Predictions of a model fitted to DFT:

When Ba2Si3Zn4 in Cmce, No. 64 is calculated with ML-r2SCAN, the ħω_p is 2.7 eV. When Ag2HgSnTe4 in I-42m, No. 121 is calculated with ML-r2SCAN+rVV10, the elastic shear modulus is 12 GPa. We ran ML-r2SCAN with HSE06 band edges on the Ti3AlC2/diamond(111) interface (remark: this method failed a lab check) and found that its electron Schottky barrier is 4.5 eV. When Ti4CN in P21/c, No. 14 is calculated with ML-r2SCAN+rVV10, the predicted electronic band gap is 0.0 eV. When Se_i diffusion in SrMg16V2Se4O16 in C2/c, No. 15 (ion charge: -2, path: the easiest) is calculated with ML-r2SCAN+U on a learned potential's paths, the activation energy for migration is 0.7 eV. We ran ML-r2SCAN+rVV10 on Al3Sc(111) on NbO(110) (niobium monoxide structure) (remark: this method failed a lab check) and found that its reversible work per unit area to separate the interface into two free surfaces is 2.7 J/m^2. When a (10-1)-oriented surface of RbPrPdO3 in C2/m, No. 12 is calculated with an ML model of the study of adsorption in HSE06 (starting from r2SCAN's structures), the E_ads of CO (HSE06) is -1.4 eV. When a-Ge0.56Al0.36Sc0.08O1.78 is calculated with an ML model of a learned potential, the mass density is 3.4 g/cm^3. We ran ML-r2SCAN on Ca2SiO4 in P21/c, No. 14 and found that its predicted electronic band gap is 5.6 eV. When ZrCrSr in Imma, No. 74 is calculated with ML-r2SCAN, the bulk elastic modulus is 36 GPa. We ran ML-r2SCAN+U and HSE06 on Rb3CaV2F9 in P-3m1 and found that its ε(0) is 7. We ran ML-r2SCAN on a-Ta0.37Ga0.25Lu0.2Hf0.18O1.96 (remark: a learned potential made the glass) and found that its total dielectric constant (electronic + ionic) is 16. When β-Al0.5In0.25Ga1.25O3/β-Al1.25Ga0.75O3 on β-AlGaO3(−201) is calculated with an ML model of a dielectric-dependent hybrid with spin–orbit coupling (remark: this method failed a lab check), the ΔE_v (first layer relative to the second layer) is 0.5 eV. We ran ML-HSE06 with spin–orbit coupling on the Ge0.96875Si0.03125/Al0.5Ga0.5As0.6875P0.3125 heterojunction grown on Si0.25Ge0.75(001) (remark: this method failed a lab check) and found that its ΔE_c (second layer relative to the first layer) is 0.0 eV. We ran ML-r2SCAN on a learned potential's paths on B migration by the vacancy mechanism in CrB2 in P6/mmm (path: the easiest) and found that its activation energy for migration is 0.9 eV. We ran ML-r2SCAN+U on ZnMgF5 in C2/c and found that its predicted electronic band gap is 0.1 eV. When the (100) surface of HfSnO4 in I41md is calculated with ML-r2SCAN+rVV10, the E_vac − E_VBM is 7.7 eV. We ran ML-r2SCAN on ScZr4Pt5Sn5 in R3m, No. 160 and found that its intrinsic resistivity at 300 K is 79 μΩ·cm. When F-43m ScPtSb(110) on I-42d CuBS2(101) is calculated with ML-r2SCAN+rVV10 with HSE06 band edges, the ΔE_v (film relative to the substrate) is 1.3 eV. When a-GaYOxNy (Ga:Y = 68:32, O:N = 71:29) is calculated with ML-HSE06 (remark: a learned potential made the glass), the predicted energy gap including band tails is 3.5 eV. When KVSi2O6 in P-1, No. 2 is calculated with ML-r2SCAN+U, the m_h* is 17 m₀. When monolayer TiS3 on Bi(0001) is calculated with ML-r2SCAN+rVV10, the ideal work of separation (unrelaxed) is 0.4 J/m^2. We ran ML-r2SCAN+rVV10 on Rb2UTe2Se in C2/m, No. 12 and found that its bulk elastic modulus is 25 GPa. We ran ML-HSE06 with spin–orbit coupling on the Ga0.8125In0.1875N/Al0.625In0.375N heterojunction grown on GaN(10−10) (remark: this method failed a lab check) and found that its ΔE_v (first layer relative to the second layer) is 0.2 eV.